Rough figures, taken from calculations and perturbed at random.

As for the In₀.₂₅Ga₀.₇₅N/GaN(0001) interface, the conduction band offset (In0.25Ga0.75N less GaN) with approximate DFT-HSE06 comes out at about -0.6 eV.
Applied to PtTeSe/MoTe₂ bilayer, approximate r²SCAN+rVV10 with HSE06 band edges gives the electron barrier from the lower sheet into the upper as -0.8 eV.
[approximate DFT-HSE06] The binding energy (positive if they attract) (between neutral defects) for the Fᵢ–V_Ge pair in zinc-blende SiGe (atomically ordered alloy) (remark: v_Ge–F_i(0) can rearrange into a lower defect; v_Ge–F_i can rearrange into a lower defect; v_Ge(0) can rearrange into a lower defect; F_i can rearrange into a lower defect) is 2.83 eV.
When the Fᵢ–Sn_Ge pair in zinc-blende SiGe (atomically ordered alloy) (remark: Sn_Ge–F_i(0) may not be converged; Sn_Ge(0) can rearrange into a lower defect; F_i can rearrange into a lower defect) is treated with approximate DFT-HSE06, the binding energy (positive if they attract) (between neutral defects) is 0.42 eV.
Question: For interstitial magnesium (Mgᵢ) diffusion in tin(IV) oxide (P4₂/mnm, rutile, q = +2), what is the migration barrier (along [0 0 1]) in approximate DFT-HSE06? Answer: 0.91 eV.
Property: transition level above valence band (+4/+3); system: the N_O–C_O pair in monoclinic gallium sesquioxide (remark: C_O–N_O(+4) may not be converged; the host may rearrange around C_O–N_O(+4)); approximate PBE0 value: 1.00 eV.
For amorphous Ti0.7Zn0.3O1.24N0.31 on GaN (remark: a learned potential made the glass), we find the approximate r²SCAN with hybrid band edges hole barrier to be about -0.05 eV.
In the approximate DFT-r2SCAN description of La migration by the interstitial mechanism in HfZrO4 (Pc, ordered ferroelectric, charge +3) (remark: r2SCAN's barrier changed by -0.43 eV from the smaller supercell to the larger, so it may not be converged in the cell's size; In r2SCAN a form with the displaced host atom further from the guest, or the host further rearranged, lies up to 0.4 eV below the lowest compact form; The r2SCAN search in 96 sites also met a path whose top is at only about 2.9 eV; The lowest form's or the saddle's largest moves, in the smaller cell and then in HSE06, add up to over 0.8 Å, so HSE06's value is less sure), the upper bound on the migration barrier (in all three dimensions) is 4.47 eV.
Evaluating the migration barrier (in all three dimensions) for interstitial copper (Cuᵢ) diffusion in titanium(IV) oxide (I4₁/amd, anatase, q = +1) with approximate DFT-r2SCAN gives 0.54 eV.
Turning to Ni3Ge on GaAs(001) (remark: this method failed its lab check), the approximate r²SCAN with HSE06 band edges hole barrier amounts to 0.86 eV.
